## Lu5Si4(0 0 1) surface (P21/c)
ML-r²SCAN results
E_surf: 1.36 J/m²

## Sr2InSnSi2(10-13) surface (P63/mmc)
ML-r²SCAN results
E_surf: 0.59 J/m²

## TiAgGe(1 1 2) surface (Pnma)
ML-GGA-PBEsol results
E_surf: 1.34 J/m²

## TaAl5(21-30) surface (P6322)
ML-r²SCAN results
E_surf: 1.56 J/m²

## CaWO3(1 0 2) surface (Pnma)
ML-r²SCAN results
E_surf: 1.40 J/m²

## ErTiRh4(10-11) surface (P6/mmm)
ML-r²SCAN results
E_surf: 2.08 J/m²

## Zr5N6(1 0 1) surface (C2/m)
ML-r²SCAN results
E_surf: 1.35 J/m²

## Mg3Zr2O7(1 0 0) surface (Cmcm)
ML-r2SCAN+rVV10 results
E_surf: 1.36 J/m²